Surrogate-model predictions

B2 TbZn(100)/C49 zirconium disilicide (021) stack by surrogate r2SCAN+rVV10 → work of separation (WoS) 2.87 J m-2
hexagonal nickel antimonide (10-11)/fcc copper(111) stack by surrogate r2SCAN+rVV10 → work of separation (WoS) 2.47 J m-2
cubic strontium titanate (110)/2H delafossite silver aluminate (10-10) stack by surrogate r2SCAN+rVV10 → work of separation (WoS) 0.86 J m-2
cubic antiperovskite potassium auride oxide (100)/tetragonal Zr3GeO8(001) stack by surrogate r2SCAN+rVV10 → work of separation (WoS) 0.65 J m-2
R32 Ni3S2(10-11) on I-43d Y2C3(100) by surrogate r2SCAN+rVV10 → work of separation (WoS) 2.23 J m-2
monoclinic Ir4Si5(001)/cubic zinc telluride (100) stack by surrogate r2SCAN+rVV10 (remark: this method failed a lab check: work of separation) → work of separation (WoS) 1.16 J m-2
Pca21 ZrO2(100) on Fm-3m Rb2PtCl6(100) by surrogate r2SCAN+rVV10 → work of separation (WoS) 0.23 J m-2
orthorhombic barium carbonate (100)/tetragonal Si3Ge(210) [diamond structure (310)] stack by surrogate r2SCAN+rVV10 → work of separation (WoS) 0.84 J m-2
P63/mmc TaS2(0001) on Pm-3m SrTl(110) by surrogate r2SCAN+rVV10 → work of separation (WoS) 1.63 J m-2
hexagonal magnesium(10-10)/orthorhombic distrontium silicide (010) stack by surrogate r2SCAN+rVV10 (remark: this method failed a lab check: work of separation) → work of separation (WoS) 1.16 J m-2
L12 ScRh3(100)/hexagonal manganese arsenide (10-10) stack by surrogate r2SCAN+rVV10 → work of separation (WoS) 3.27 J m-2
cubic copper niobium selenide (100)/t-HfO2(001) stack by surrogate r2SCAN+rVV10 → work of separation (WoS) 0.64 J m-2